These calculated values have been blurred a little, so none is exact

[approximate DFT-HSE06] beta-Ga2O3 (space group C2/m), Be on Ga's site next to N on O's site (remark: Be_Ga–N_O(+6) has rearranged away from the named sites; the host may rearrange around Be_Ga–N_O(+6); Be_Ga–N_O(+6) may not be converged; Be_Ga–N_O(+4) has rearranged away from the named sites; Be_Ga–N_O(+4) may not be converged; the host may rearrange around Be_Ga–N_O(+4)): ε(4+/6+) − Ev = 0.62 eV